Estimates from a network trained on simulations (not first-principles results)

| Compound | Symmetry | Method | Result |
|---|---|---|---|
| O4 S3 | P3121, #152 | ML-r2SCAN | ion-clamped dielectric constant (r²SCAN) 3.24 |
| F7 Rb3 Ti1 | P4/mbm, #127 | ML-r2SCAN | ε∞ 2.22 |
| Ga4 Se3 Te1 | P63mc, #186 | ML-r2SCAN | ion-clamped dielectric constant (r²SCAN) 7.24 |
| Ca4Mg4Fe3H22 | P-43m | ML-HSE06 | ε∞ 4.08 |
| C1 O1 Si1 Zn1 | R3m, #160 | ML-HSE06 | ε∞ 4.92 |
| Au1 Bi1 Na3 O7 Pa1 | Pnma, #62 | ML-r2SCAN | ε∞ 4.45 |
| Li2Ta3Tl3S8O6 | C2/c | ML-r2SCAN | ion-clamped dielectric constant (r²SCAN) 5.43 |
| Ac1 In3 Se6 | R3, #146 | ML-r2SCAN | ion-clamped dielectric constant (r²SCAN) 9.2 |
| As1 H1 O3 | C2/c, #15 | ML-HSE06 | ε∞ 2.89 |
| Ag1 La5 Te8 | I-4, #82 | ML-r2SCAN | ion-clamped dielectric constant (r²SCAN) 10.9 |
| As1 Sr1 | Immm, #71 | ML-HSEsol | ε∞ 6.83 |
| La2 O5 S2 Ti2 | I4/mmm, #139 | ML-HSE06 | ε∞ 5.60 |
| In2 S5 | P21/c, #14 | ML-r2SCAN | ion-clamped dielectric constant (r²SCAN) 6.26 |
| Ba2SrSn3N6 | Pc | ML-r2SCAN | ε∞ 6.04 |
| palmierite-type Ba3V2O8 | - | ML-HSE06 | ε∞ 3.52 |
| Hf1 K6 O14 Pd3 W2 | P21/c, #14 | ML-HSE06 | ε∞ 3.72 |
| TaNb2AlO8 | P1 | ML-HSEsol | ε∞ 5.94 |
| Ba4 O10 Ti3 | Pm, #6 | ML-HSE06 | ε∞ 4.53 |
| MgB4O7 | Pmn21 | ML-r2SCAN | ε∞ 2.90 |
| F6 Rh1 Sr1 | C2/m, #12 | ML-r2SCAN and HSE06 | ε∞ 2.64 |
| Al3 C3 Dy1 | P63/mmc, #194 | ML-r2SCAN | ε∞ 10.7 |
| Bi2 O4 Pb1 | P-4, #81 | ML-HSE06 | ε∞ 5.17 |
| Na1 O3 Ta1 | Pmc21, #26 | ML-r2SCAN | ion-clamped dielectric constant (r²SCAN) 4.52 |
| CaF2 | P42/mnm | ML-r2SCAN | ion-clamped dielectric constant (r²SCAN) 2.00 |
| RbZnPO4 | P21 | ML-HSE06 | ε∞ 2.42 |
| Al1 Ca2 O6 Ta1 | P4mm, #99 | ML-r2SCAN | ε∞ 3.98 |
| In3 Nb1 O7 | P-1, #2 | ML-HSE06 | ε∞ 4.60 |
| O6 Sc3 Ti1 | P-1, #2 | ML-HSE06 | ε∞ 4.20 |
| B2 S4 Sr1 | P4/nbm, #125 | ML-r2SCAN | ion-clamped dielectric constant (r²SCAN) 4.62 |
| Cs2CuH3 | P63/mmc | ML-HSE06, on the structure from r2SCAN+rVV10 | HSE06 electronic dielectric constant 3.24 |
| As2 Bi1 K2 | Ibam, #72 | ML-r2SCANh | ε∞ 6.66 |
| Ca2LaTaO6 | R3 | ML-r2SCAN | ion-clamped dielectric constant (r²SCAN) 3.97 |